Estimated by a model fitted to DFT

| crystal | space group | system | theory | remark | result |
|---|---|---|---|---|---|
| LiTaO3 | R3c | As in interstitial configuration [+1], rhombohedral | estimated r2SCAN | - | diffusion barrier 0.99 eV |
| bixbyite In2O3 | - | P(i) in charge state -1 | ML-estimated r2SCAN | - | energy barrier for diffusion (excluding formation) 1.74 eV |
| diamond | - | Be on C's site next to Zn on C's site | estimated HSE06 | - | binding energy (positive if they attract) (Fermi level at mid-gap) 2.89 eV |
| monoclinic HfO2 | - | complex of one C atom in place of a host O atom and substitutional Ag on the Hf site at nearest-neighbour separation | ML-estimated HSE06 | - | fixed-charge binding energy for Ag_Hf(-1) + C_O(+6) → Ag_Hf–C_O(+5) 3.08 eV |
| bixbyite Y2O3 | - | Zr on Y's site next to interstitial Li | estimated HSE06 | shallow levels aren't counted | +1/0 transition level relative to the CBM (downward) 0.79 eV |
| fcc Cu | - | vacancy-assisted Y on Cu sites (with V_Cu) | ML-estimated r2SCAN | - | migration barrier 0.98 eV |
| β-Si3N4 | - | B in place of one Si atom next to Ta in place of one Si atom | ML-HSE06 | - | energy released by the reaction B_Si(-1) + Ta_Si(+1) → B_Si–Ta_Si(0) 0.9 eV |
| SnO2 | - | Sb in interstitial configuration in the -1 charge state, rutile | ML-predicted r2SCAN | - | migration barrier 0.73 eV |
| θ-Al2O3 | - | one C atom in place of a host O atom and a single Cl interstitial side by side | ML-estimated HSE06 | shallow levels aren't counted | transition level above valence band (0/-1) 4.05 eV |
| zinc-blende CdTe | - | nearest-neighbour pair of W occupying one Cd site and Sc at a site normally held by Cd | ML-estimated HSE06 | - | binding energy when E_F lies at mid-gap -0.13 eV |
| wurtzite ZnO | - | one Na atom in place of a host Zn atom with interstitial Co as its nearest neighbour | ML-HSE06 | - | binding energy (positive if they attract) (between neutral defects) 3.3 eV |
| wurtzite GaN | - | complex of Ba at a site normally held by Ga and the Co_i defect at nearest-neighbour separation | ML-HSE06 | - | complex binding energy, Ba_Ga(-1) + Co_i(+2) → Ba_Ga–Co_i(+1) 1.41 eV |